Neural-network predictions for materials that may not exist (not calculations).

When C9H7NO4Fe (space group C2/c) is calculated with ML-r2SCAN+rVV10 shifted to the HSE06 gap, the birefringence at 589 nm is 0.231.

When Sn2WO5 (space group C2/m) is calculated with ML-r2SCAN shifted to the HSE06 gap, the birefringence at 589 nm is 0.119.